| formula | method | remark | Schottky barrier Φ_n [eV] |
|---|---|---|---|
| δ-NbN(100) on orthorhombic BiInO3(010), fit 3 | ML-r²SCAN+rVV10 with HSE06 band edges | this method failed a lab check | 1.33 |
| orthorhombic FeAl3Si2(001) on Zn2NF(001) [I41/amd] | ML-r²SCAN+rVV10 with HSE06 band edges | this method failed a lab check | 0.17 |
| P21/m Nb2Se3(10-1) on C2/c BiVO4(010) | ML-r²SCAN+rVV10 with HSE06 band edges | this method failed a lab check | 0.41 |
| rock-salt TbAs(100) on rhombohedral Bi2Te3(0001) | ML-r²SCAN+rVV10 with HSE06 band edges | this method failed a lab check; 4f levels left out | -0.75 |